Zr-Sn-W compound Zr5Sn2W in No. 140; ML-r2SCAN meta-GGA; CIE 1976 lightness: 75.7
Ca-Ga-Al compound CaGaAl in No. 62; ML-r2SCAN meta-GGA; CIE 1976 lightness: 81.2
MgCuNiAsW3 in No. 164; ML-r2SCAN meta-GGA; CIE 1976 lightness: 77.5
HgSn2Te2F2 in No. 115; ML-r2SCAN meta-GGA; CIE 1976 lightness: 70.6
chromium iridium telluride Cr2IrTe6 in No. 12; ML-r²SCAN+rVV10; CIE 1976 lightness: 70.8
nickel sodium nitride Ni4NaN in No. 15; ML-r2SCAN meta-GGA; CIE 1976 lightness: 76.9
Mg5Ag10ZnB4 in P4/m; ML-r2SCAN meta-GGA; CIE 1976 lightness: 83.8
Cu4Sb3Se8 in No. 166; ML-r²SCAN+rVV10; CIE 1976 lightness: 71.4